Surrogate-model predictions

We ran estimated HSE06 on manganese hopping between interstitial positions in cubic gallium phosphide in F-43m, no. 216 (zinc-blende, neutral) and found that its migration barrier is 0.49 eV.

We ran ML-predicted HSE06 on Ru migration by the vacancy mechanism in SiC in P63mc (4H, on C's site, paired with a vacancy of C, charge +2) and found that its migration barrier is 5.66 eV.